Surrogate-model predictions

V8N(100) (P4_2/mnm) deposited on Rh2O3(001) (Pbcn) by ML-predicted r2SCAN+rVV10 (remark: this method failed a lab check: work of separation) → work of separation 5.7 J/m²
film of V(110) on Mg-terminated MgB2(0001) by ML-predicted r2SCAN+rVV10 (remark: this method has passed no lab check, and failed one on pairs that react) → work of separation 2.9 J/m²
BaSiO3(001) (P2_12_12_1) deposited on GeTe(110) (Fm-3m) by ML-predicted r2SCAN+rVV10 → work of separation 0.4 J/m²
BaMg2P2(0001) (P-3m1) deposited on Si3N4(10-10) (P6_3/m) by ML-predicted r2SCAN+rVV10 → work of separation 2.3 J/m²
PdTe2(0001) (P-3m1) deposited on Y2Si2O7(010) (C2/m) by ML-predicted r2SCAN+rVV10 (remark: this method failed a lab check: work of separation) → work of separation 0.5 J/m²
ThN(111) (Fm-3m) deposited on SrMg2Bi2(0001) (P-3m1) by ML-predicted r2SCAN+rVV10 (remark: this method failed a lab check: work of separation) → work of separation 1.3 J/m²
Cr3Si(111) (Pm-3n) deposited on Ti2C(111) (Fd-3m) by ML-predicted r2SCAN+rVV10 → work of separation 6 J/m²
P63/mmc Ta4AlC3(0001) on Pnma PdSi(111) by ML-predicted r2SCAN+rVV10 → work of separation 4.3 J/m²
Fm-3m ZrO2(111) on I4/mmm Bi2O2Te(101) by ML-predicted r2SCAN+rVV10 → work of separation 0.4 J/m²
Cd(10-10) (P6_3/mmc) deposited on Ni5Ge3(100) (C2) by ML-predicted r2SCAN+rVV10 → work of separation 2.3 J/m²
P63/mmc PdTe(10-10) on Fm-3m NaF(100) by ML-predicted r2SCAN+rVV10 (remark: this method failed a lab check: work of separation) → work of separation 0.2 J/m²
KYS2(10-11) (R-3m) deposited on SrZn2As2(0001) (P-3m1) by ML-predicted r2SCAN+rVV10 → work of separation 0.5 J/m²